Crystal	Symmetry	Theory	Shear modulus of elasticity [GPa]
LaY3VS6	Pmmn, No. 59	ML-r2SCAN+D4	46.3
Li10Co3Cu2Sn5S20	Pmm2, No. 25	ML-r2SCAN+rVV10	19.4
Rb2NaTlF6	Fm-3m, No. 225	ML-r²SCAN	20.9
Rb2PuCl6	Cmc2_1, No. 36	ML-r2SCAN+U	6.2
Cu3Ti3O8	C2/m	ML-r2SCAN+U	44.5
YTiSi	I4/mmm, No. 139	ML-r²SCAN	57
Au2YPd	Fm-3m	ML-r²SCAN	20.8
Mo2Co2C3	P6_3/mmc, No. 194	ML-r²SCAN	178